ML-DFT-r2SCAN gives the a-ZrO<sub>2</sub>–HfSi interface, interfacial oxygen 7 nm⁻² (remark: a learned potential made the glass) a rigid work of separation of 3.39 J m⁻². ML-DFT-r2SCAN gives the (01-12) surface of Cu2C3 (space group P-3m1) an E<sub>vac</sub> − E<sub>F</sub> of 4.40 eV. ML-r2SCAN+rVV10 gives Ag<sub>3</sub>Se<sub>4</sub>W (space group P-43m, No. 215) an estimated VBM–CBM gap of 0.00 eV. ML-r2SCAN+rVV10 with HSE06 band edges gives a film of Ag (111) on SnO<sub>2</sub> (100) a Schottky barrier height for electrons of -0.56 eV. ML-r2SCAN with HSE06 band edges predicts that the ZnO (000-1)–Ti<sub>2</sub>Cu<sub>3</sub> interface (remark: this method failed a lab check) has a Schottky barrier height for electrons of 0.11 eV. ML-DFT-r2SCAN gives the a-HfO<sub>2</sub>–AlLu interface (remark: a learned potential made the glass; this method failed a lab check) an effective work function of 3.35 eV. ML-DFT-r2SCAN predicts that PO2 (space group P21/c) has a rigidity modulus of 17.9 GPa. ML-DFT-r2SCAN predicts that Ag<sub>2</sub>FeIn<sub>2</sub>NiS<sub>6</sub> (space group Cm, No. 8) has an isotropic average of the lattice thermal conductivity tensor at 300 K without isotopic disorder (phonon Boltzmann equation, r2SCAN meta-GGA) of 1.30 W/mK. ML-DFT-r2SCAN predicts that GaHfP (space group Pnma, No. 62) has a formation energy per atom of -0.78 eV/atom. ML-r2SCAN+rVV10 predicts that glassy Sr<sub>0.95</sub>Y<sub>0.05</sub>O<sub>0.41</sub>N<sub>0.41</sub> (remark: a learned potential made the glass) has a gravimetric density of 4.12 g/cm^3. ML-DFT-r2SCAN predicts that AgY<sub>3</sub>Zn<sub>8</sub> (space group R3m, No. 160) has an estimated VBM–CBM gap of 0.00 eV. ML-DFT-r2SCAN gives the Cu<sub>4</sub>RuS<sub>4</sub>(001) surface (space group I-42m, No. 121) a specific surface energy of 0.40 J m⁻².